Estimates, from a fitted model

# ML-estimated band gap [electron-volts]; ML-estimated Debye θ [K]; ML-estimated formation enthalpy [eV/atom]
MnGeB2Se5, 1.94 210 -0.39
Ga0.92B0.08N, 3.45 650 -0.73
MgHg3(SeCl3)2, 2.93 140 -0.97
Na2CdGeS4 [No. 31], 2.93 230 -0.95
Sm2.91Dy0.09AuO6 [No. 2], 2.53 350 -2.94
Ba3SrSn2O6, 2.68 250 -2.53
V11(CoO6)5, 1.26 400 -2.18
TlInSe2O6, 4.07 230 -1.18
Li2GeO2, 3.72 470 -1.88
Ho2FeO4 [Fd-3m], 2.55 380 -3.21
Cd0.13Hg0.87Se, 0.56 150 -0.28
Ce2S3.6Se0.4O11, 3.64 300 -2.25
Tl2GeCu2Se4, 1.30 180 -0.33
Sr3Ni2B5H3O7, 3.13 420 -2.06
H2Cd(SO3)2, 5.52 280 -1.29
Na3GaAs2, 1.10 250 -0.54
Na3Zr6BeI15 [No. 15], 0.82 150 -1.13
C0.08Si0.92, 0.93 650 0.00
CdS0.46Se0.54 [No. 186], 1.98 200 -0.75
AsO7RbV2, 2.03 360 -2.21
Pr0.94La0.06SbO4, 3.77 420 -2.66
Ba5In4Te4O7, 1.85 210 -2.07
Tl6Zn(TeO5)2, 2.65 190 -1.06
Be0.8Ca0.2O, 7.42 850 -3.11
BTlGeO4 [No. 61], 4.09 320 -1.98
NaMgN [No. 216], 2.14 610 -0.54
CaGdO3, 4.52 400 -3.31
ZnBi2Se4 [No. 227], 0.76 180 -0.46
Sr3EuRhO0.2S5.8, 1.13 260 -1.90
Co0.9Ba0.1Re2O8, 2.72 260 -1.64
BiRhSBr4, 1.28 140 -0.64
La10Ni2O17, 3.38 390 -3.37